At the ML-r²SCAN+rVV10 level, C16H14Ag2I2Cl2 [P-1] shows an effective mass (holes) of 4.0 m₀.